Surrogate-model predictions

- C2/m Hf2Te(100) on Pnma Co2Si(001): ML-r2SCAN+rVV10 separation work 2.88 J/m2
- rhombohedral RbErO₂(0001) covered by tetragonal Hf₃Ge₂(111): ML-r2SCAN+rVV10 (remark: this method failed a lab check: work of separation) separation work 0.38 J/m2
- cubic Ge(110) covered by cubic ScB₁₂(100): ML-r2SCAN+rVV10 (remark: this method failed a lab check: work of separation) separation work 1.89 J/m2
- hexagonal InN(0001)A covered by tetragonal Pt₂Si(101): ML-r2SCAN+rVV10 (remark: this method failed a lab check: work of separation) separation work 2.55 J/m2
- cubic Na(100) covered by cubic PdAs₂(100): ML-r2SCAN+rVV10 separation work 1.54 J/m2
- cubic Ag(110) covered by hexagonal V₂AlC(0001): ML-r2SCAN+rVV10 separation work 2.87 J/m2
- R-3m LiRhO2(10-14) on R-3 ZnPtF6(01-12): ML-r2SCAN+rVV10 separation work 1 J/m2
- orthorhombic AuSn₄(010) covered by tetragonal Ba₂Nb₅O₉(001): ML-r2SCAN+rVV10 separation work 0.99 J/m2
- cubic LaRh₂(100) covered by cubic PdGa(100): ML-r2SCAN+rVV10 separation work 2.89 J/m2
- Ag(001) on a TaSi₂(101̄1) (C40 structure) substrate: ML-r2SCAN+rVV10 (remark: this method has passed no lab check, and failed one on pairs that react) ideal work of separation (W_sep) 2.26 J/m2
- cubic AlP(110) covered by cubic LaRu₂(110): ML-r2SCAN+rVV10 (remark: this method failed a lab check: work of separation) separation work 2.55 J/m2
- cubic BaSnO₃(110) covered by tetragonal Mo₃B₂(100): ML-r2SCAN+rVV10 (remark: this method failed a lab check: work of separation) separation work 3.26 J/m2
- cubic CaF₂(111) covered by cubic Ag₂MoO₄(111): ML-r2SCAN+rVV10 separation work 0.51 J/m2
- Fm-3m PrH2(111) on P63/mmc Ta2AlC(0001): ML-r2SCAN+rVV10 separation work 2.64 J/m2
- rhombohedral ZnSnF₆(011̄2) covered by cubic SrTl(111): ML-r2SCAN+rVV10 (remark: this method failed a lab check: work of separation) separation work 2.77 J/m2
- tetragonal PbBrF(001) covered by rhombohedral CuRhO₂(011̄2): ML-r2SCAN+rVV10 separation work 0.57 J/m2
- Pbam Pb3O4(100) on Pmc21 ScAlN2(110) [wurtzite (10-10)]: ML-r2SCAN+rVV10 separation work 1.73 J/m2
- orthorhombic InS(100) covered by tetragonal Ba₄Sb₂O(001): ML-r2SCAN+rVV10 separation work 0.87 J/m2
- tetragonal V₈N(100) covered by cubic FeNi₃(111): ML-r2SCAN+rVV10 separation work 5.6 J/m2
- Pa-3 PdAs2(111) on R-3m RbDyS2(0001): ML-r2SCAN+rVV10 (remark: this method failed a lab check: work of separation) separation work 0.43 J/m2
- orthorhombic Pt₂Ge₃(100) covered by hexagonal SrAg₅(101̄0): ML-r2SCAN+rVV10 separation work 2.03 J/m2
- cubic K₂Se(111) covered by hexagonal NbN(101̄0): ML-r2SCAN+rVV10 (remark: this method failed a lab check: work of separation) separation work 0.48 J/m2
- cubic Co₂MnAl(110) covered by cubic TiW(110) [bcc (110)]: ML-r2SCAN+rVV10 separation work 4.69 J/m2
- cubic LaPd₃(110) covered by hexagonal Cr₂AlC(101̄0): ML-r2SCAN+rVV10 separation work 2.73 J/m2